compound; method; φBn [eV]
Fe(110)/B-type pentoxide-structured Ta₂O₅(100) interface; ML-r2SCAN+rVV10 with HSE06 band edges; 1.0